All values below are estimates from a machine-learned model of what the named method would give, not calculations or measurements. Some random noise has been added.

For W_Ge–Sb_O in rutile germania, the ML-predicted hybrid DFT (HSE06) binding energy of the complex (positive = bound) for neutral pair from neutral constituents is about -0.62 eV.
System: interstitial O added to a complex of one vacancy and three N on adjoining lattice sites in α-Ge; functional: ML-predicted hybrid DFT (HSE06); sequential binding energy (energy with which the preformed neutral cluster holds one further neutral interstitial): 0.8 eV.
The ML-predicted DFT (r2SCAN) value of the segregation energy (dopant energy at the best interface site minus that inside the semiconductor) for the Sb_Ge substitutional defect sitting between the Hf$_{5}$Si$_{3}$ film and the Ge(110) surface (remark: an idealized interface) is about -1.2 eV.
The ML-predicted hybrid DFT (HSE06) prediction for the capture energy (drop in energy on adding one neutral interstitial to the neutral cluster) of the defect in elemental silicon made by adding Nb at an interstitial site to a cluster of four P substituted next to a vacancy is 1.7 eV.
If you need the work of separation (relaxed separated slabs minus the joined interface, per unit area, with the impurity on its preferred side) for a layer of Re(0001) on a substrate of MoSi$_{2}$(001) (molybdenum disilicide type) with N at an areal density of 4.2 nm^-2 sandwiched between them (remark: this method has passed no lab check, and failed one on pairs that react), ML-predicted r2SCAN+rVV10 gives 3.44 J/m².
If ML-predicted DFT (r2SCAN) is used for a-B$_{0.9}$Hf$_{0.1}$O$_{1.55}$ on Si(100) with C at an interstitial site at the interface (remark: an idealized interface; a learned potential made the glass), the resulting dopant segregation energy (positive if the dopant prefers the semiconductor interior to every interface site) is -0.7 eV.
In this work, the binding energy of the complex (neutral pair from neutral constituents, isolated defects minus complex) for the Sb-Hf pair (Sb_O–Hfᵢ) in tetragonal strontium titanium oxide at the ML-predicted hybrid DFT (HSE06) level is 3.20 eV.
ML-predicted hybrid DFT (HSE06) | a Cu atom occupying a B lattice site neighboring a Pd atom occupying a B lattice site in zinc-blende BN | complex binding energy (isolated defects minus complex) for neutral defects | 1.1 eV
At the ML-predicted hybrid DFT (HSE06) level, the pairing energy (neutral pair from neutral constituents, energy cost of separating the pair) for Be on the Si site complexed with interstitial Mo in sinoite (N2OSi2) is 5.83 eV.
Modelling Mo on Ge's site next to interstitial Ti in alpha-quartz GeO2 (P3121) with ML-predicted hybrid DFT (HSE06), one finds that the binding energy (energy released on pairing) for neutral defects is 2.7 eV.
